Estimated by a model fitted to DFT

According to ML-r²SCAN+rVV10, a ThSe(100) [Fm-3m]/ThRh3(100) [Pm-3m] stack has a work of separation of 4.2 J/m².
According to ML-r²SCAN+rVV10, Hf(0001) in contact with Ta-terminated aluminium diboride-type TaB2(0001) (remark: this method has passed no lab check, and failed one on pairs that react) has a work of separation of 4.8 J/m².
At the ML-r²SCAN+rVV10 level, a NiSi(001) [Pnma]/ErAs(100) [Fm-3m] stack shows a work of separation of 1.7 J/m².
At the ML-r²SCAN+rVV10 level, a SrCl2(111) [Fm-3m]/MgO2H2(0001) [P-3m1] stack shows a work of separation of 0.2 J/m².